Estimated by a model fitted to DFT

formula & symmetry & system & functional & remark & result \\
\hline
wurtzite AlN & - & substitutional Mn on the Al site paired with Zr occupying one Al site at nearest-neighbour distance & estimated HSE06 & shallow levels aren't counted & thermodynamic charge transition level (+2/+1) from the valence band 0.77 eV \\
InGaZnO4 & P2/m & one Ca atom in place of a host Ga atom adjacent to one Si atom in place of a host Zn atom, an ordered alloy & surrogate HSE06 & shallow levels aren't counted & transition level above valence band (+2/+1) 0.02 eV \\
wurtzite ZnO & - & Ge_Zn-In_Zn complex & ML-predicted HSE06 & shallow levels aren't counted & ε(+2/+1) referenced to the valence band edge 1.98 eV \\
zinc-blende InP & - & B on In's site next to P on In's site & surrogate HSE06 & shallow levels aren't counted & ε(+1/0) − E_V 0.98 eV \\
cuprite (Cu2O) & - & magnesium in place of one copper atom paired with rhenium substituting for copper & ML-HSE06 & shallow levels aren't counted & thermodynamic +2/+1 level above the valence band 0.83 eV \\
zinc-blende CdTe & F-43m & nearest-neighbour pair of a single C interstitial and Cl occupying one Te site & ML-estimated HSE06 & shallow levels aren't counted & transition level for +3/+1 relative to the VBM 0.02 eV \\
2H-WSe2 & - & complex of substitutional Ga on the Se sublattice and substitutional Sb on the W sublattice & surrogate HSE06 & shallow levels aren't counted & 0/-1 ionization level above the VBM 0.67 eV \\
polar orthorhombic HfO2 & Pca21 & Re on Hf's site next to Sr on Hf's site & ML-estimated HSE06 & shallow levels aren't counted & ε(0/-1) above the valence band maximum 3.05 eV \\
β-Ga2O3 & - & O on Ga's site next to P on O's site & surrogate HSE06 & shallow levels aren't counted & transition level above valence band (-1/-2) 3.43 eV \\
bixbyite In2O3 & - & Ti substituting for In as a nearest neighbour of one N atom in place of a host O atom & surrogate HSE06 & shallow levels aren't counted & thermodynamic +3/+2 level above the valence band 1.17 eV \\
anatase TiO2 & - & As on O's site next to interstitial H & ML-predicted HSE06 & shallow levels aren't counted & position of the +2/0 level above the VBM 2.4 eV \\
wurtzite GaN & - & Fe in place of one Ga atom next to a Cl interstitial & ML-estimated HSE06 & shallow levels aren't counted & +1/0 charge-state transition energy above the VBM 1.76 eV \\
alpha-Al2O3 & R-3c & La on the Al sublattice with an interstitial Mn atom as its nearest neighbour & ML-predicted HSE06 & shallow levels aren't counted & location of ε(+1/0) above the valence band edge 5.44 eV \\
silicon & - & Si at an interstitial site as a nearest neighbour of one F atom in an interstitial position & ML-HSE06 & shallow levels aren't counted & thermodynamic +1/-1 level above the valence band 0.96 eV \\
diamond & - & C_i interstitial next to a Ni_i interstitial & ML-estimated HSE06 & shallow levels aren't counted & transition level above valence band (0/-1) 3.75 eV \\
hexagonal La2O3 & - & nearest-neighbour pair of Mo on the La sublattice and a single C atom replacing La & ML-HSE06 & shallow levels aren't counted & transition level above valence band (0/-2) 3.87 eV \\
α-Ge & - & substitutional C on the Ge site paired with the Sb-on-Ge substitution at nearest-neighbour distance & surrogate HSE06 & shallow levels aren't counted & location of ε(+1/0) above the valence band edge 0.64 eV \\
zinc-blende AlAs & - & F on As's site next to Ti on Al's site & surrogate HSE06 & shallow levels aren't counted & (0/-1) level measured from the valence band maximum 1.6 eV \\
zinc-blende GaP & - & Ni on Ga's site next to a vacancy of Ga & ML-HSE06 & shallow levels aren't counted & position of the -1/-2 level above the VBM 0.83 eV \\
β-Si3N4 & - & Lu on Si's site next to Mg on Si's site & estimated HSE06 & shallow levels aren't counted & energy of the -2/-3 transition above the valence band top 2.55 eV \\
hafnon, HfSiO4 & - & Cu_Hf-Mg_Hf complex & surrogate HSE06 & shallow levels aren't counted & 0/-1 thermodynamic level (from VBM) 0.8 eV \\
h-BN & P63/mmc & Mo-on-B substitution paired with an interstitial Co atom at nearest-neighbour distance & surrogate HSE06 & shallow levels aren't counted & +4/+3 thermodynamic level (from VBM) 0.44 eV \\
4H-SiC & P63mc & B on C's site next to interstitial vanadium (V, which isn't a vacancy) & estimated HSE06 & shallow levels aren't counted & transition level above valence band (0/-1) 3.07 eV \\
cubic Sc2O3 & - & nearest-neighbor pair of a Fe_Sc substitution and silver in place of one scandium atom & ML-predicted HSE06 & shallow levels aren't counted & transition level above valence band (-2/-3) 3.79 eV \\